Learned estimates of DFT results for materials that may not exist:

Within ML-HSE06 with spin–orbit coupling, an In₀.₅₆₂₅Al₀.₃₁₂₅Ga₀.₁₂₅As/In₀.₇₅Al₀.₂₅As₀.₉₃₇₅Sb₀.₀₆₂₅ heterostructure, strained to CdSe (001) is found to have a predicted band gap of In₀.₇₅Al₀.₂₅As₀.₉₃₇₅Sb₀.₀₆₂₅ of 0.626 eV. SrLaFe₂₂SiGe (Pmma) was studied in ML-r2SCAN meta-GGA, where its maximum local magnetic moment equals 2.90 μB. AuCr₂O₇ (P2₁) was studied in ML-r²SCAN+U, where its longitudinal piezoelectric e constant maximised over direction equals 0.16 C/m². LiIO2Cl2 (Cmcm) was studied in ML-r²SCAN with spin–orbit coupling, where its conduction-band spin-splitting constant α equals 0.0000 eV Å. disodium ditungstate (P1̄) was studied in ML-r2SCAN meta-GGA, where its phonon cutoff frequency equals 1006 cm-1. Within ML-r2SCAN meta-GGA, Sr₄HfSb₉O₁₈ (P4/mmm) is found to have a minimum principal-axis bare plasma energy ħω_p,min of 0.17 eV. Ta4Al2GaBC2 (P-3m1) was studied in ML-r2SCAN meta-GGA, where its lowest plasmon frequency equals 20.5 eV. La₂Au₃GaSn₄ (P4̄m2) was studied in ML-r2SCAN meta-GGA, where its reflectance at a wavelength of 633 nm equals 59.2 %.